AcInSe2 (Fd-3m); ML-HSE; estimated Eg^dir: 1.91 eV
CeAlSbSN3 (R32); ML-r2SCAN+rVV10; estimated Eg^dir: 0.53 eV
Ra2NpGdO6 (Fm-3m); ML-r²SCAN; estimated Eg^dir: 1.00 eV
Cs2CeHg4GeS9 (P1); ML-HSE; estimated Eg^dir: 2.25 eV
LiMgCl3 (Pm-3m); ML-r²SCAN; estimated Eg^dir: 6.07 eV
C2H4N8O2Fe (C2/c); ML-r2SCAN+rVV10; estimated Eg^dir: 1.39 eV
Cs2ThTe3 (C2/m); ML-HSE; estimated Eg^dir: 2.61 eV
SrSi3TeO9 (P-1); ML-r²SCAN; estimated Eg^dir: 4.43 eV
Ba2Mg2HgO5 (Pmc21); ML-r²SCAN; estimated Eg^dir: 1.80 eV
Ca10As2Se7 (P21/c); ML-HSE; estimated Eg^dir: 1.92 eV
iridium sesquisulfide (Ir2S3) (Pbcn); ML-r2SCAN+rVV10; estimated Eg^dir: 1.18 eV
Si2As2O7 (P-1); ML-HSE; estimated Eg^dir: 6.17 eV
KBa4Na7Si4Te16 (P-421c); ML-HSE; estimated Eg^dir: 1.80 eV
BiIn3O6 (P21/m); ML-r²SCAN; estimated Eg^dir: 2.77 eV
BeSnN2 (I-42d); ML-HSE; estimated Eg^dir: 2.49 eV
RbAcSiO4 (P31c); ML-HSE; estimated Eg^dir: 5.74 eV
ErYAl2O6 (Pmc21); ML-r²SCAN (remark: 4f levels left out); estimated Eg^dir: 6.29 eV
Y7PtCl12 (R-3); ML-HSE; estimated Eg^dir: 0.60 eV
C2H8Cl2GeN4S2 (Cc); ML-HSE; estimated Eg^dir: 4.15 eV
KPH2 (C2/c); ML-r²SCAN; estimated Eg^dir: 2.57 eV
SrNbO2F (P21/m); ML-HSE; estimated Eg^dir: 1.79 eV
bismuth fluoride (BiF3) (P212121); ML-HSE; estimated Eg^dir: 6.49 eV
ZnCo3Ni3Sn3F29 (Cmme); ML-r2SCAN+U+rVV10; estimated Eg^dir: 1.78 eV
ZnRuF7 (P2); ML-r2SCAN+rVV10; estimated Eg^dir: 1.78 eV